Surrogate-model predictions

ML-predicted r²SCAN+rVV10 run on cubic SrMg(111) on orthorhombic BaMgF4(010) (remark: this method failed a lab check: work of separation) finished: work of separation = 0.5 J/m²
ML-predicted r²SCAN+rVV10 run on P63/mmc SrIn2P2(10-10) on P-4m2 InGaP2(100) [zincblende (110)] finished: work of separation = 0.8 J/m²
ML-predicted r²SCAN+rVV10 run on P63/mmc Ho(0001) on Pm-3m NdZn(110) finished: work of separation = 2.4 J/m²
ML-predicted r²SCAN+rVV10 run on hexagonal Dy(0001) on cubic Mg2Ge(110) (remark: this method failed a lab check: work of separation) finished: work of separation = 1.8 J/m²
ML-predicted r²SCAN+rVV10 run on CuZn(110) bonded to SnO2(101) (rutile type) (remark: this method failed a lab check: a work of adhesion's change between two substrates) finished: work of separation = 1.8 J/m²
ML-predicted r²SCAN+rVV10 run on cubic ThTe(100) on tetragonal YSi2(103) finished: work of separation = 3.1 J/m²
ML-predicted r²SCAN+rVV10 run on Fm-3m Al(111) on P63/mcm Nb5N6(10-10) finished: work of separation = 2.9 J/m²
ML-predicted r²SCAN+rVV10 run on Ce(111) on LaOBr(001) (matlockite structure) (remark: this method failed a lab check: a work of adhesion's change between two substrates) finished: work of separation = 0.7 J/m²